Estimated by a model fitted to DFT

{"formula": "orthorhombic MgNb₂O₆(010)/rhombohedral LaSb₅O₁₂(101̄4) junction", "xc": "surrogate r2SCAN+rVV10", "interface separation energy [J/m2]": 0.56}
{"formula": "I-4 Ni3P(100) on Fd-3m ZnRh2O4(100)", "xc": "surrogate r2SCAN+rVV10", "remark": "this method failed a lab check: work of separation", "interface separation energy [J/m2]": 2.73}
{"formula": "Fd-3m TiW(100) [bcc (100)] on R3m GeTe(11-20)", "xc": "surrogate r2SCAN+rVV10", "remark": "this method failed a lab check: work of separation", "interface separation energy [J/m2]": 2.97}
{"formula": "Imma BaPbO3(001) on P3221 SiO2(10-10)", "xc": "surrogate r2SCAN+rVV10", "interface separation energy [J/m2]": 2.54}
{"formula": "hexagonal Co(0001)/cubic Ag(110) junction", "xc": "surrogate r2SCAN+rVV10", "interface separation energy [J/m2]": 2.38}
{"formula": "cubic TbMg(111)/tetragonal FePt(101) junction", "xc": "surrogate r2SCAN+rVV10", "interface separation energy [J/m2]": 3.15}
{"formula": "P21/c SrBiO3(011) on Pnma SrCO3(001)", "xc": "surrogate r2SCAN+rVV10", "interface separation energy [J/m2]": 1.07}
{"formula": "I41/amd Mg2NF(101) on R-3m RbDyO2(10-11)", "xc": "surrogate r2SCAN+rVV10", "interface separation energy [J/m2]": 0.8}
{"formula": "hexagonal Ho(0001)/orthorhombic YSi(001) junction", "xc": "surrogate r2SCAN+rVV10", "interface separation energy [J/m2]": 2.3}
{"formula": "cubic TiN(100)/cubic PdSb₂(100) junction", "xc": "surrogate r2SCAN+rVV10", "interface separation energy [J/m2]": 1.05}
{"formula": "hexagonal Ti₅Si₃(0001)/cubic PbF₂(111) junction", "xc": "surrogate r2SCAN+rVV10", "remark": "this method failed a lab check: work of separation", "interface separation energy [J/m2]": 2.19}
{"formula": "cubic Cs₂TeBr₆(111)/trigonal CaI₂(0001) junction", "xc": "surrogate r2SCAN+rVV10", "interface separation energy [J/m2]": 0.17}